Wherever a method is named below, the value is a machine-learned estimate of what it would give, not a calculation or measurement. Some random noise has been added.

If you need the relaxed work of separation (cost per unit area of detaching the film, with the impurity on the more favourable face) for the Cr (110)/Ti-terminated Ti₅Si₃ (0001) boundary decorated with H at a dose of 2.8e14 cm^-2 (remark: not checked against measurements), ML-estimated r2SCAN gives about 3.48 J m-2.
For an overlayer of RuAl (110) on LaScO₃ (001) with F at a coverage of 0.56 ML at the buried interface (remark: not checked against measurements), the film-substrate work of separation (including relaxation, with the impurity remaining on the surface where it is more stable) at the ML-estimated r2SCAN level of theory is 1.24 J m-2.
The relaxed work of adhesion that ML-estimated r2SCAN+rVV10 assigns to the Ir (111)/Ti-terminated Ti₂AlN (0001) interface with an amount of O equivalent to 3/4 ML (remark: this method has passed no lab check, and failed one on pairs that react) is about 0.71 J m-2.
Entry for a layer of Tl (0001) on a substrate of OsB₂ (110) with 4.5 B atoms per square nanometre sandwiched between them (remark: not checked against measurements): ML-estimated r2SCAN relaxed separation work = about 1.0 J m-2.
The entry for the In (101)/Si₂N₂O (010) interface with B at a coverage of 1 ML (remark: not checked against measurements) records the ML-estimated r2SCAN relaxed separation energy per unit area as 0.5 J m-2.
Next is the Rh (111)/SrHfO₃ (001) interface after the addition of 0.60 ML of O (remark: this method failed a lab check: a work of adhesion's change between two substrates), where ML-estimated r2SCAN+rVV10 puts the impurity-modified work of separation at 0.87 J m-2.
ML-estimated r2SCAN puts the relaxed film-substrate work of separation for the Au (111)-on-YOF (0001) interface carrying 2.0e14 atoms/cm² of Mg (remark: not checked against measurements) at 0.49 J m-2.
Modelling a layer of Pt (111) on a substrate of PtCoO₂ (011̄2) with Mg at a dose of 1.1e15 cm^-2 sandwiched between them (remark: this method has passed no lab check, and failed one on pairs that react) with ML-estimated r2SCAN+rVV10, one finds that the work of separation after relaxation is 3.36 J m-2.
If you need the relaxed separation work for an overlayer of Cr (110) on Ti-terminated Ti₅Si₃ (0001) with 9.8 Cl atoms per square nanometre at the buried interface (remark: not checked against measurements), ML-estimated r2SCAN gives 0.45 J m-2.
The ML-estimated r2SCAN functional places the work of adhesion (energy per area to part the interface into relaxed surfaces, leaving the impurity where the energy is lower) for the Bi (0001)/tungsten carbide-type TaN (101̄0) stack with 1.67 ML of H between the layers (remark: not checked against measurements) at about 0.23 J m-2.
Estimated film-substrate work of separation (including relaxation, with the impurity remaining on the surface where it is more stable) for the interface between Co (0001) and Al-terminated V₂AlC (0001) containing F at 8.0 atoms per nm² (remark: this method has passed no lab check, and failed one on pairs that react) (ML-estimated r2SCAN+rVV10): 1.4 J m-2.
For the Li (110)/B-terminated TiB₂ (0001) boundary decorated with 1.11 ML of S (remark: not checked against measurements), the interfacial work of separation at the ML-estimated r2SCAN level of theory is 0.08 J m-2.
Method: ML-estimated r2SCAN; property: relaxed separation energy per unit area; structure: the Ir (001)/Na₂O (111) stack with 2.9 O atoms per square nanometre between the layers (remark: not checked against measurements); value: 0.51 J m-2.
